Neural-network predictions for known or invented materials:

When W3Rh (Cmmm) is calculated with ML-r²SCAN, the states at the Fermi level is 0.524 per eV per atom.